Cl6CoCrNp (R32) / ML-r2SCAN / electron effective mass m_n* (density of states): 8.0 m_e
RbSe8Y5 (P2_1/c) / ML-r²SCAN+rVV10 / electron effective mass m_n* (density of states): 1.20 m_e
C10H9BrN2O6 (P-1) / ML-r²SCAN+rVV10 / electron effective mass m_n* (density of states): 8.0 m_e
KTl2Al3F12 (R-3m) / ML-r2SCAN / electron effective mass m_n* (density of states): 4.0 m_e
AcBa2N6W (Cmc2_1) / ML-r2SCAN / electron effective mass m_n* (density of states): 4.0 m_e
Ba2S2SeSn (C2/m) / ML-r²SCAN+rVV10 / electron effective mass m_n* (density of states): 1.06 m_e
AgCsF6Th (P-3) / ML-r2SCAN / electron effective mass m_n* (density of states): 0.69 m_e
Ba6Mn5N15O (C222_1) / ML-r2SCAN / electron effective mass m_n* (density of states): 4.4 m_e
carbonyl diazide (Pnma) / ML-r²SCAN+rVV10 / electron effective mass m_n* (density of states): 7.9 m_e
YCuO3 (Pnma) / ML-r2SCAN / electron effective mass m_n* (density of states): 2.27 m_e
Bi2InNbO7 (Imma) / ML-r2SCAN / electron effective mass m_n* (density of states): 0.89 m_e
Ba2Ca2AlPSe8 (P4/mmm) / ML-r²SCAN+rVV10 / electron effective mass m_n* (density of states): 0.64 m_e